Surrogate-model predictions

BeO (P63mc), Mo migration by the interstitial mechanism, wurtzite, charge 0 by estimated r2SCAN → migration energy 2.02 eV
litharge-type SnO, Ti(i)^+2 by ML-estimated HSE06 → rate-limiting migration barrier 1.08 eV
InP (F-43m), diffusing He interstitials carrying total charge 0, zinc-blende by ML-r2SCAN → migration enthalpy 0.8 eV
ZnSe (F-43m), Ta_i with charge +3, zinc-blende by estimated r2SCAN → hopping barrier for long-range diffusion 1.24 eV
BAs (F-43m), La_B–V_B complex in charge state +1, zinc-blende by ML-r2SCAN → activation energy for migration 4.31 eV
AlN (P63mc), As migration by the vacancy mechanism, wurtzite, on N's site, paired with a vacancy of N, charge -1 by ML-predicted r2SCAN → kinetic barrier to long-range diffusion 4.95 eV
SiC, Sc(i) in charge state +3, 4H by surrogate HSE06 → activation energy for migration 2.5 eV
bixbyite In2O3, interstitially diffusing As in the +1 charge state by surrogate r2SCAN → migration enthalpy 1.24 eV
Si (Fd-3m), Zr on interstitial sites with charge 0, diamond-cubic by surrogate HSE06 → hopping barrier for long-range diffusion 2.25 eV
ZrO2 (P42/nmc), As substituting O and migrating via a O vacancy [+1], tetragonal by ML-r2SCAN → rate-limiting migration barrier 2.63 eV
Al2O3, -5 state of Na on Al moving with a neighbouring V_Al, θ-phase by ML-predicted r2SCAN → diffusion barrier 2.69 eV
Sc2O3 (Ia-3), -1 state of interstitial B, bixbyite by surrogate HSE06 → kinetic barrier to long-range diffusion 1.88 eV
diamond, Bi(C) diffusing via V(C), q = +1 by ML-predicted r2SCAN → migration barrier 11.35 eV
TiO2 (I41/amd), vacancy-mediated Cl diffusion, anatase, on O's site, paired with a vacancy of O, charge +1 by surrogate r2SCAN → migration barrier 2.8 eV
orthorhombic Si2N2O, diffusion of interstitial vanadium, triply positive by ML-HSE → migration barrier 0.81 eV
Ga2O3 (C2/m), Te(O) diffusing via V(O) in charge state +2, β-phase by ML-predicted HSE06 → long-range migration barrier 2.79 eV